Machine-learning estimates for real and hypothetical materials (not simulated directly)

When rhombohedral BeCl2 (beryllium chloride) (R-3m) is calculated with ML-r2SCAN and r2SCAN+rVV10, the static k value is 3.85.